Formula  Symmetry  Case  Theory  Remark  Result
SrAsN2  P2_1/c  -  ML-r2SCAN  -  ΔE_f -0.6 eV/atom
ZrSiTe/1L-Sb2Te3 junction  -  -  ML-r²SCAN+rVV10  -  unrelaxed separation energy per unit area 0.3 J m⁻²
metallic rhodium  -  dilute limit of Co doping  ML-r2SCAN  -  E_sol relative to the pure solute element 0.2 eV
Ba0.5Pb0.5ZrO3/PbZrO3, (001) orientation, at the in-plane lattice constant of LaScO3  -  -  an ML model of a dielectric-dependent hybrid + SOC  this method failed a lab check  VBO (Ba0.5Pb0.5ZrO3 − PbZrO3) -0.2 eV
crystalline WZrN2/a-SiO2 interface  -  -  ML-r2SCAN  a learned potential made the glass; this method failed a lab check  effective work function 4.4 eV
PZT 20/80  Cmm2  vanadium at the Zr position  ML-HSE06  further charges may be stable  E(0/−) - E_VBM 1.9 eV
P63mc ZnO(11-20) on Fd-3m Gd2Ti2O7(100)  -  -  ML-r²SCAN+rVV10  this method failed a lab check  work per unit area to separate the interface into two free surfaces 1.3 J m⁻²
amorphous Ga34Al29Si21Sn16 oxide  -  -  ML-r²SCAN+rVV10  a learned potential made the glass  formation energy E_f -2.5 eV/atom